* α-cristobalite-type SiO₂(111)–Ag(111) interface: ML-r2SCAN+rVV10 (remark: this method failed a lab check) work of interfacial separation per unit area 0.56 J m⁻²